Neural-network predictions for real and hypothetical materials.

ML-r2SCAN+U run on Gd2O5Zr (Cmcm) finished: ΔE to next CB (same spin) = 0.28 eV
ML-DFT-r2SCAN run on LiNi4Np3O12 (Im-3m) finished: ΔE to next CB (same spin) = 0.02 eV
ML-r2SCAN+U run on Ti2SnMo(PO4)6 (R3) finished: ΔE to next CB (same spin) = 0.01 eV
ML-DFT-r2SCAN run on Ce4CoNp2Pt2S18 (P2_1/c) finished: ΔE to next CB (same spin) = 0.00 eV